# Machine-learning estimates for known or invented materials (not calculations)

Compound & Space group & Functional & B$_0$ [GPa] \\
\hline
Ca6CuAgO12 & C2/c & ML-r2SCAN+U+rVV10 & 110 \\